At the ML-DFT-r2SCAN level, the (01-11) surface of SrYPd2As2 in P-3m1 shows a work function of 3.6 eV.
According to ML-DFT-r2SCAN, a (110)-oriented Pt3In7 surface in Im-3m has a work function of 4.1 eV.
At the ML-r2SCAN with HSE06 band edges level, β-Ga2O3 (-201) contacted by NbZn3 (remark: this method failed a lab check) shows an electron barrier of 0.4 eV.
At the ML-DFT-r2SCAN level, BaBiAsO6 in P312 shows a hole mass of 6 m_e.
At the ML-DFT-r2SCAN level, amorphous 44.8HfO2-17.6La2O3-33.9SiO2-3.6Na2O (mol%) (remark: a learned potential made the glass) shows a static dielectric constant of 15.
At the ML-r2SCAN+rVV10 level, a (001)-oriented CsGd2SbS2I6 surface in C2 shows an ionization potential of 5.4 eV.
According to ML-r2SCAN with HSE06 band edges, 4H-SiC (000-1) contacted by ReO3 (remark: this method failed a lab check) has an electron barrier of 2.1 eV.
At the ML-DFT-r2SCAN level, Zr3Be2Cu3B16 in C2 shows a bulk modulus of 214 GPa.
According to ML-DFT-r2SCAN, A-site-ordered perovskite NdCu3Ru4O12 has a formation energy of -1.4 eV per atom.
At the ML-r2SCAN+rVV10 level, Zr2AlAgPSe9 in P21/c (remark: without LO-TO splitting) shows a highest zone-center phonon frequency of 442 cm⁻¹.
At the ML-DFT-HSE06 level, a (001)-oriented cuprous ferrite surface in Pmma (from the bulk band edges) shows an ionization potential of 5.7 eV.
According to ML-r2SCAN+rVV10, a (100)-oriented ordered AlAs0.8P0.2 surface in P2_1 (from the bulk band edges) has an ionization potential of 5.7 eV.